ML-r2SCAN meta-GGA predicts that AgMn2AsS4 (I-42m) has an ab-plane effective electron mass of 1.0 m₀.
ML-r2SCAN+rVV10 predicts that tetragonal BaCsBrCl₂ (P4/mmm) has an ab-plane effective electron mass of 0.5 m₀.
ML-r2SCAN+U gives tetragonal Sr₂SeSnO₆ (P4/mmm) an ab-plane effective electron mass of 0.4 m₀.
ML-r2SCAN meta-GGA gives rhombohedral K₃B₁₂H₁₂At (R3̄m) an ab-plane effective electron mass of 0.4 m₀.
ML-r2SCAN meta-GGA predicts that rhombohedral GaBiAl₂O₆ (R3̄) has an ab-plane effective electron mass of 0.8 m₀.
ML-r2SCAN meta-GGA predicts that tetragonal Nb₂CuLaO₇Br (P4/mmm) has an ab-plane effective electron mass of 1.7 m₀.
ML-r2SCAN+rVV10 gives rhombohedral Tl₂Rb₃Cl₉ (R3̄c) an ab-plane effective electron mass of 0.5 m₀.
ML-r2SCAN+rVV10 predicts that tetragonal InNaK₂Br₆ (I4/m) has an ab-plane effective electron mass of 0.5 m₀.